{"formula": "MgZrAl6Zn6Ga2", "sg": "C2, No. 5", "case": "(100)-oriented surface", "xc": "ML-r2SCAN", "work function [eV]": 4.22}
{"formula": "Mn3O", "sg": "R-3c, No. 167", "case": "(10-10)-oriented surface", "xc": "ML-r2SCAN", "work function [eV]": 3.72}
{"formula": "LiZrGe", "sg": "Immm, No. 71", "xc": "ML-r2SCAN", "bulk modulus [GPa]": 90}
{"formula": "monolayer ZrNCl on Ag(111)", "xc": "ML-r2SCAN+rVV10 with HSE06 band edges", "remark": "this method failed a lab check", "electron barrier [eV]": 0.12}
{"formula": "CeNbN3", "sg": "P21/m, No. 11", "case": "(001)-oriented surface", "xc": "ML-r2SCAN", "ionization energy [eV]": 5.39}
{"formula": "NdOs4C3", "sg": "P4/mmm", "xc": "ML-r2SCAN", "shear modulus [GPa]": 134}
{"formula": "junction between GaAs1−xSbx (x = 0.5625) and InAs1−xPx (x = 0.5625), pseudomorphic on InP(001)", "xc": "ML-HSE06 with spin–orbit coupling", "remark": "this method failed a lab check", "hole barrier from the first layer into the second [eV]": 0.59}
{"formula": "NdCd (111)/SnO2 (100) interface", "xc": "ML-r2SCAN+rVV10 with HSE06 band edges", "remark": "this method failed a lab check; 4f levels left out", "electron barrier [eV]": -0.69}
{"formula": "hexagonal CdSe (0001)A/K2Se (110) interface", "xc": "ML-r2SCAN+rVV10", "remark": "this method failed a lab check", "work of separation [J/m²]": 0.65}
{"formula": "Sr(NO3)2", "sg": "Fdd2, No. 43", "case": "(111)-oriented surface, from the bulk band edges", "xc": "ML-HSE06", "ionization energy [eV]": 9.24}
{"formula": "a-Fe-S-As-Se-Ga (33 at.% S, 12 at.% As, 5 at.% Se and 4 at.% Ga, balance Fe)", "xc": "an ML model of a learned potential", "density [g/cm³]": 4.04}
{"formula": "Cs2LiVF6", "sg": "C2/m, No. 12", "xc": "ML-r2SCAN+U", "remark": "without LO-TO splitting", "highest zone-center phonon frequency [cm-1]": 568}
{"formula": "ScHf2Ru3", "sg": "Cmcm, No. 63", "xc": "ML-r2SCAN", "estimated band gap [eV]": 0.00}
{"formula": "Sn2VO6", "sg": "P21/c, No. 14", "xc": "ML-r2SCAN+U, with HSE06's ε∞", "static dielectric constant": 25.1}
{"formula": "Y3Rh5B2", "sg": "P4/mbm, No. 127", "case": "V_{Y}^×, Y-rich limit", "xc": "ML-r2SCAN", "formation energy [eV]": 3.59}
{"formula": "Ge/GaAs0.25P0.75 on GaAs(001)", "xc": "ML-HSE06 with spin–orbit coupling", "remark": "this method failed a lab check", "hole barrier from the first layer into the second [eV]": 0.76}
{"formula": "CaBr2", "sg": "Pbca", "case": "(010) surface", "xc": "ML-r2SCAN", "ionization energy [eV]": 7.32}
{"formula": "La2Zr2O7 (110)/In2Se3 (10-10) interface", "xc": "ML-r2SCAN+rVV10", "remark": "this method failed a lab check", "work of separation [J/m²]": 0.64}
{"formula": "Sr4Ni3Ge2Sb2Au9", "sg": "C2/m, No. 12", "xc": "ML-r2SCAN", "formation energy [eV/atom]": -0.51}
{"formula": "β-Al1.25In0.5Ga0.25O3/β-Al0.5In0.25Ga1.25O3 on β-Al0.75In0.5Ga0.75O3(001)", "xc": "an ML model of a dielectric-dependent hybrid with spin–orbit coupling", "remark": "this method failed a lab check", "electron barrier from the first layer into the second [eV]": -0.27}
{"formula": "ZrRuSi/ZnO (0001) metal-semiconductor junction", "xc": "ML-r2SCAN", "interface energy [J/m²]": -2.35}
{"formula": "S2RuIr9", "sg": "P4/mmm, No. 123", "xc": "ML-r2SCAN", "formation energy [eV/atom]": 0.04}
{"formula": "a-Si-Zn-Ti-O (cation ratio Si:Zn:Ti = 47:42:11)", "xc": "ML-r2SCAN+rVV10", "remark": "a learned potential made the glass", "density [g/cm³]": 3.53}
{"formula": "Cu2ZnSnS4 (100) with a BaF2 (111) overlayer", "xc": "ML-r2SCAN+rVV10 with HSE06 band edges", "valence offset (film less substrate) [eV]": -3.48}